Estimates for ideal, clean interfaces

{"compound": "NaI (100)/PbS (100)", "method": "ML-predicted r²SCAN+rVV10", "W_sep [J m⁻²]": 0.23}
{"compound": "SnS₂ (0001)/Li₃Sb (111)", "method": "ML-predicted r²SCAN+rVV10", "W_sep [J m⁻²]": 0.68}
{"compound": "LaMg (110)/AgAlS₂ (101)", "method": "ML-predicted r²SCAN+rVV10", "remark": "this method failed a lab check: work of separation", "W_sep [J m⁻²]": 1.97}
{"compound": "Na (110) on top of MnP-structured PdSi (111)", "method": "ML-predicted r²SCAN+rVV10", "remark": "this method has passed no lab check, and failed one on pairs that react", "W_sep [J m⁻²]": 1.44}
{"compound": "Pd (111)/BiI₃ (0001)", "method": "ML-predicted r²SCAN+rVV10", "remark": "this method failed a lab check: work of separation", "W_sep [J m⁻²]": 1.01}
{"compound": "SnO (001)/CaO (100)", "method": "ML-predicted r²SCAN+rVV10", "W_sep [J m⁻²]": 0.31}
{"compound": "I-43d Cu15Si4(110) on R-3m CuInO2(11-20)", "method": "ML-predicted r²SCAN+rVV10", "remark": "this method failed a lab check: work of separation", "W_sep [J m⁻²]": 1.88}
{"compound": "Mn₂Au (103)/CaCd₂P₂ (101̄1)", "method": "ML-predicted r²SCAN+rVV10", "remark": "this method failed a lab check: work of separation", "W_sep [J m⁻²]": 1.38}